Surrogate-model predictions

VS4(11-1) [C2/c] covered by RbTmS2(10-14) [R-3m] by ML-r2SCAN+rVV10 -> work of separation 0.38 J/m²
IrF3(0001) [R-3c] covered by NaBiO3(0001) [R-3] by ML-r2SCAN+rVV10 -> work of separation 0.91 J/m²
Al(100) [Fm-3m] covered by NbIr3(110) [Pm-3m] by ML-r2SCAN+rVV10 -> work of separation 5.5 J/m²
Fm-3m HfB12(111) on Fd-3m YRh2(111) by ML-r2SCAN+rVV10 -> work of separation 5.56 J/m²
Ta2Se(001) [P4/nmm] covered by TiH2(112) [I4/mmm] by ML-r2SCAN+rVV10 -> work of separation 1 J/m²
CuGaS2(101) [I-42d] covered by GdVO4(100) [I4_1/amd] by ML-r2SCAN+rVV10 -> work of separation 0.47 J/m²
BaWO4(101) [I4_1/a] covered by Cr2AlC(0001) [P6_3/mmc] by ML-r2SCAN+rVV10 (remark: this method failed a lab check: work of separation) -> work of separation 0.68 J/m²
MoS2(0001) [P6_3/mmc] covered by InP(100) [F-43m] by ML-r2SCAN+rVV10 -> work of separation 0.29 J/m²
Be(0001) [P6_3/mmc] covered by PtCoO2(11-20) [R-3m] by ML-r2SCAN+rVV10 -> work of separation 3.08 J/m²
NiAl(110)/LiGaO2(010) by ML-r2SCAN+rVV10 (remark: this method failed a lab check: a work of adhesion's change between two substrates) -> work of separation 1.56 J/m²
YSi2(101) [I4_1/amd] covered by HoS(100) [Fm-3m] by ML-r2SCAN+rVV10 -> work of separation 1.45 J/m²
W5Si3(100) [I4/mcm] covered by V3Sn(100) [Pm-3n] by ML-r2SCAN+rVV10 -> work of separation 3.61 J/m²
ZrO2(100) [P4_2/nmc] covered by Y3TaO7(100) [C222_1] by ML-r2SCAN+rVV10 -> work of separation 2.25 J/m²
Ti6Ge5(110) [Ibam] covered by Ag3Sn(100) [Pmmn] by ML-r2SCAN+rVV10 -> work of separation 2.13 J/m²
MoP2(111) [Cmc2_1] covered by Th(110) [Fm-3m] by ML-r2SCAN+rVV10 -> work of separation 2.9 J/m²
TmIn3(110) [Pm-3m] covered by Ir(100) [Fm-3m] by ML-r2SCAN+rVV10 -> work of separation 3.97 J/m²
TaSi2(10-10) [P6_422] covered by Zr2InN(10-10) [P6_3/mmc] by ML-r2SCAN+rVV10 -> work of separation 2.77 J/m²
P4/mbm Hf3Ge2(100) on I4/mmm Ba4Sb2O(001) by ML-r2SCAN+rVV10 (remark: this method failed a lab check: work of separation) -> work of separation 1.65 J/m²
ThN(100) [Fm-3m] covered by Sr(10-11) [P6_3/mmc] by ML-r2SCAN+rVV10 -> work of separation 1.02 J/m²
TiTc(110) [Pm-3m] covered by Hf3Si2(110) [P4/mbm] by ML-r2SCAN+rVV10 -> work of separation 4.74 J/m²
PrHg(110) [Pm-3m] covered by Ru2Si(010) [Pnma] by ML-r2SCAN+rVV10 -> work of separation 3.26 J/m²
P-3m1 PtTe2(0001) on Cmcm NiB(010) by ML-r2SCAN+rVV10 -> work of separation 1.14 J/m²
6H SiC(10-10) covered by TiB2(0001) [P6/mmm] by ML-r2SCAN+rVV10 (remark: this method failed a lab check: work of separation) -> work of separation 5.85 J/m²
Bi(0001) [R-3m] covered by WSi2(110) [I4/mmm] by ML-r2SCAN+rVV10 -> work of separation 1.51 J/m²